These calculated values have been blurred a little, so none is exact.

What does approximate HSE06 give for the transition level above valence band (+4/+3) of the C_{O}-Zr_{Al} complex in sapphire (aluminum oxide) (remark: C_O–Zr_Al(+4) may not be converged; the host may rearrange around C_O–Zr_Al(+4))? 1.3 eV.
With approximate dielectric-dependent hybrid + SOC, the electron barrier from the first layer into the second for the LaScO₃–Ba₀.₅Sr₀.₅HfO₃ heterointerface, strained to LaInO₃ (001) (remark: this method failed a lab check: barrier for electrons) is -0.53 eV.
Note that the approximate r2SCAN upper bound on the migration barrier (in all three dimensions) for interstitial S diffusion in ordered crystalline IGZO (charge state 0) is 2.34 eV.
The value we adopt for the approximate r2SCAN with HSE06 band edges hole barrier of SrVO₃ on top of GaN (0001) (remark: this method failed its lab check) is about 3.3 eV.
What does approximate r2SCAN+rVV10 with HSE06 band edges give for the hole barrier of VN (100) (Fm3̄m) on top of BN (0001) (P6₃/mmc) (remark: this method failed a lab check: a barrier's change between two metals on one substrate)? about 3.6 eV.
When a solid solution of iodine in gold at a temperature of 900 K is treated with approximate r2SCAN, the segregation energy at the deepest site is about -0.84 eV.
The approximate r2SCAN with HSE06 band edges result for the electron barrier of NiGe on top of 4H-SiC (0001) (remark: this method failed its lab check) is 2.05 eV.
The segregation energy (from the interior of AlN) that approximate HSE06 assigns to Cd in place of Al or Ga at the interface of AlN on GaN(0001) (2.85×10¹⁴ per cm²) is -0.1 eV.
The predicted shift of the electron barrier for P for Si in plane 2 (site 2, with 1 Ti and 4 Si as neighbours) at a contact of amorphous Ti0.50Si0.50 on Si, sample 7, using approximate r2SCAN (Ansatz, unrelaxed, k points: 4), is -0.37 eV.
The approximate r2SCAN lowest energy found relative to the nearest pair (charge 0, 4.24 Å apart) for the F_{O}-Na_{Sn} complex in alpha-stannous oxide (#129) is about 0.6 eV.
The approximate r2SCAN (Ansatz, on VASP's structure) prediction for the shift of the electron barrier of the amorphous Ti₀.₅₀(Si,Ge)0.50 contact to Si₀.₅Ge₀.₅ with C substituted for Ge at film site 24 (neighbours: 7 Ti, wide sample 6) is about 0.0 eV.
Entry for Cu migration by the interstitial mechanism in TiO2 (I41/amd, anatase, charge +2, unpaired electrons: 1): approximate r2SCAN migration barrier (in all three dimensions) = about 0.5 eV.
With the approximate HSE06 functional, the binding energy (positive if they attract) (between neutral defects) for Mg on Al's site next to N on O's site in theta-Al2O3 (C2/m) works out to about 1.89 eV.
For a Mo₀.₇₅W₀.₂₅Se₂/BiITe heterobilayer (remark: this method failed a lab check: barrier for holes), approximate r2SCAN+rVV10 with HSE06 band edges gives the hole barrier from the lower sheet into the upper as 0.04 eV.
At the approximate r2SCAN+rVV10 with HSE06 band edges level, the electron barrier from the lower sheet into the upper for an InOCl/MoSSe heterobilayer is about -1.1 eV.
Note that the approximate r2SCAN segregation energy (from the interior of Si) for Zn in place of Ge or Si at the interface of Ge on Si(110) (0.8×10¹⁴ per cm²) is about -0.94 eV.
What does approximate r2SCAN give for the vacancy formation energy of vacancy-mediated Mo diffusion on the W sublattice in tungsten? about 3.58 eV.
In approximate r2SCAN (VASP, unrelaxed, k points: 4, spin orbit: False), the shift of the electron barrier associated with Sn for Si in plane 4 (site 3, with 4 Si as neighbours) at a contact of amorphous Mo0.33Si0.67 on Si, sample 2 is about 0.1 eV.
